Machine-learning estimates, not calculations

We ran estimated HSE06 on a C_i interstitial next to interstitial O in wurtzite AlN (remark: shallow levels aren't counted) and found that its energy of the +2/0 transition above the valence band top is 2.02 eV. When In on C's site next to P on C's site in 4H-SiC is calculated with estimated HSE06 (remark: shallow levels aren't counted), the transition level above valence band (+1/0) is 1.31 eV. When N occupying one O site paired with Sb substituting for Y at nearest-neighbour distance in cubic Y2O3 (Ia-3) is calculated with estimated HSE06 (remark: shallow levels aren't counted), the location of ε(+1/-1) above the valence band edge is 3.69 eV. When In in place of one Al atom next to a Te atom occupying an O site in θ-Al2O3 is calculated with surrogate HSE06 (remark: shallow levels aren't counted), the transition level above valence band (+4/+3) is 0.28 eV.